Estimated by a model fitted to DFT

We ran surrogate r2SCAN+rVV10 on Fm-3m Pt(100) on P-6m2 WC(10-11) and found that its work of separation per unit area is 5.45 J m⁻².
When TaN(11$\bar{2}$0) [P$\bar{6}$m2] on top of Nb$_3$Si$_2$(100) [P4/mbm] is calculated with surrogate r2SCAN+rVV10, the work of separation per unit area is 3.72 J m⁻².
We ran surrogate r2SCAN+rVV10 on BaO(100) [Fm$\bar{3}$m] on top of MgS(100) [Fm$\bar{3}$m] and found that its work of separation per unit area is 0.4 J m⁻².
We ran surrogate r2SCAN+rVV10 on P42/mnm SnO2(110) on I41/a ZrGeO4(112) and found that its work of separation per unit area is 1.29 J m⁻².
When KGa$_3$(112) [I$\bar{4}$m2] on top of KCl(100) [Fm$\bar{3}$m] is calculated with surrogate r2SCAN+rVV10, the work of separation per unit area is 0.31 J m⁻².
When Ti(10$\bar{1}$0) [P6$_3$/mmc] on top of PdGe(101) [Pnma] is calculated with surrogate r2SCAN+rVV10, the work of separation per unit area is 3.8 J m⁻².
We ran surrogate r2SCAN+rVV10 on Pm-3m LuMg(100) on P63/mmc Co(10-10) and found that its work of separation per unit area is 3.6 J m⁻².
When Ta$_2$B(211) [I4/mcm] on top of CaO(100) [Fm$\bar{3}$m] is calculated with surrogate r2SCAN+rVV10 (remark: this method failed a lab check: work of separation), the work of separation per unit area is 1.13 J m⁻².
We ran surrogate r2SCAN+rVV10 on AlSb(110) [F$\bar{4}$3m] on top of DyCl$_3$(001) [Cmcm] and found that its work of separation per unit area is 0.3 J m⁻².
We ran surrogate r2SCAN+rVV10 on Ni(111) [Fm$\bar{3}$m] on top of Mo$_5$Si$_3$(100) [I4/mcm] and found that its work of separation per unit area is 4.54 J m⁻².
We ran surrogate r2SCAN+rVV10 on NbTe$_4$(111) [P4/mcc] on top of Li$_3$Sb(111) [Fm$\bar{3}$m] (remark: this method failed a lab check: work of separation) and found that its work of separation per unit area is 0.85 J m⁻².
We ran surrogate r2SCAN+rVV10 on MgF$_2$(100) [P4$_2$/mnm] on top of Ag$_2$GeO$_3$(011) [P2$_1$2$_1$2$_1$] and found that its work of separation per unit area is 0.85 J m⁻².